Surrogate-model predictions

Within ML-estimated DFT (r2SCAN), Sr interstitial migration in zincblende cadmium(II) telluride (F-43m) (q=+2) is found to have a migration barrier of 1.07 eV.
The vacancy-La pair (Va(Hf)–La(Hf)) in monoclinic hafnium dioxide (P21/c) was studied in ML-hybrid DFT (HSE06) (remark: shallow levels aren't counted), where its transition level above valence band (-3/-5) equals 2.56 eV.
Within ML-predicted hybrid DFT (HSE06), Li on In's site next to interstitial O in bixbyite In2O3 (Ia-3) is found to have a binding energy (positive if they attract) (Li_In(0) + O_i(+1) → Li_In–O_i(+1)) of 2.18 eV.
Within ML-estimated hybrid DFT (HSE06), the Sn-Ba pair (Sn(Ga)–Ba(Ga)) in cubic gallium(III) arsenide is found to have a binding energy (positive if they attract) (between neutral defects) of 1.31 eV.
Within estimated hybrid DFT (HSE06), the Na-P pair (Na(i)–P(O)) in monoclinic zirconium oxide (P21/c) is found to have a binding energy (positive if they attract) (between neutral defects) of 3.25 eV.
S interstitial migration in wurtzite gallium(III) nitride (P63mc) (q=+2) was studied in estimated DFT (r2SCAN), where its migration barrier equals 1.27 eV.
Within ML-hybrid DFT (HSE06), the Ge-C pair (Ge(Ti)–C(O)) in rutile (titania) is found to have a binding energy (positive if they attract) (between neutral defects) of 0.37 eV.
Within ML-predicted hybrid DFT (HSE06), interstitial C next to interstitial Cl in alpha-SnO (P4/nmm) is found to have a binding energy (positive if they attract) (Fermi level at mid-gap) of 1.04 eV.
The Y-Na pair (Y(Sn)–Na(Sn)) in rutile stannic oxide was studied in estimated hybrid DFT (HSE06), where its binding energy (positive if they attract) (Fermi level at the valence band's top) equals 1.21 eV.
Within ML-hybrid DFT (HSE06), the vacancy-As pair (Va(N)–As(N)) in wurtzite aluminium nitride (P63mc) is found to have a binding energy (positive if they attract) (Fermi level at mid-gap) of 0.6 eV.
The Nb-Mo pair (Nb(Si)–Mo(Hf)) in zircon-type hafnium orthosilicate was studied in ML-hybrid DFT (HSE06), where its binding energy (positive if they attract) (Fermi level at the valence band's top) equals -0.49 eV.
The F-Sn pair (F(i)–Sn(Al)) in α-aluminium oxide (R-3c) was studied in estimated hybrid DFT (HSE06) (remark: shallow levels aren't counted), where its transition level above valence band (+1/0) equals 1.25 eV.